compound, functional, remark, modulus of elasticity [GPa]
amorphous Sr83Zr17 oxide, ML-r2SCAN+rVV10, a learned potential made the glass, 59
amorphous Al56B25Ni19 oxynitride with 36% N, ML-r2SCAN+rVV10, a learned potential made the glass, 144
"glassy Te-Ge-Se-Sb (31 at.% Ge, 22 at.% Se and 10 at.% Sb, balance Te)", ML-r2SCAN+rVV10, a learned potential made the glass, 22.2
amorphous Mg59C24H7O10 at 2.242 g/cm³, ML-r2SCAN+rVV10, a learned potential made the glass, 90
"glassy S-Te-Ge-Sb (21 at.% Te, 16 at.% Ge and 9 at.% Sb, balance S)", ML-r2SCAN+rVV10, a learned potential made the glass, 16.7
"glassy Te-Ga-Ge (30 at.% Ga and 18 at.% Ge, balance Te)", ML-r2SCAN+rVV10, a learned potential made the glass, 32.9
glassy tantalum strontium hafnium zirconium oxide (Ta0.75Sr0.1Hf0.08Zr0.07O2.275), ML-r2SCAN+rVV10, a learned potential made the glass, 93
"glassy Zr-Si-Al (48 at.% Si and 3 at.% Al, balance Zr)", ML-DFT (r2SCAN), a learned potential made the glass; the modulus is about 15% above a fully relaxed glass's, 142